* gadolinium stannate (P41212, no. 92): ML-DFT-r2SCAN effective mass of electrons in the (001) plane 0.43 m_e
* Y6Se2O (C2/m, no. 12): ML-r²SCAN+rVV10 DOS(EF) 0.567 per eV per atom
* copper cadmium germanium selenide (C2/m, no. 12): ML-r²SCAN+rVV10 cohesive energy Ec 3.43 eV/atom
* Ga4Rh5Ti (P4/mmm, no. 123): ML-DFT-r2SCAN smallest principal plasma frequency 3.52 eV